Machine-learning estimates for known or invented materials (not simulated directly).

crystal; space group; system; method; remark; formation energy (EF = Eg/2) [eV]
Rb4Ag2SbP; Amm2; Sb vacancy, in the growth that favours it most; ML-r2SCAN with HSE06 band edges; further charges may be stable; 1.35